Estimates, from a fitted model

ML-estimated melting temperature [K]:
barium magnesium arsenide (Ba2MgAs2): 1529
Sr2IF3: 1312
WNi2: 1883
H12Sn24: 427
Yb26Ru8Tl9 intermetallic: 1057
AgSbP2Se6: 775
Na3LiNdBr6Cl: 779
CoC2: 1638
NiAu2 intermetallic: 1302
SbSCl: 638
NCl3: 192
Al3Fe2 intermetallic: 1482
nickel gallium selenide (Ni3Ga2Se2): 1032
Co2O: 1550
molybdenum rhodium oxide (Mo3RhO3): 1653
AlTm2 intermetallic: 1371
Sr0.15Ba0.85MnB2O5: 1422
cesium palladium bromide (Cs3PdBr5): 758
dysprosium silver oxide (DyAgO2): 2053
Sr2PBr: 1702
magnesium thulium tungsten oxide (Mg0.999Tm0.001WO4): 1723
Al2GeO4: 1547
AsPd: 993
EuV2Sn4 intermetallic: 1264